# Machine-learning estimates for possibly hypothetical materials (not first-principles results)

When CsH2PO4 [Fdd2] is calculated with ML-r2SCAN, the modulus of elasticity in tension is 28.9 GPa. When the AlAs1−xSbx (x = 0.9375)/AlSb heterojunction grown on GaSb(001) is calculated with ML-HSE06 + spin-orbit coupling, the estimated Eg(AlAs0.0625Sb0.9375) is 1.50 eV. We ran ML-r2SCAN on La3Li4In2 [C2/m, No. 12] and found that its speed of longitudinal sound waves is 3.45 km/s. We ran ML-HSE06 on FrInZn2Br8 [R-3] and found that its estimated electronic band gap Eg with SOC included is 3.17 eV.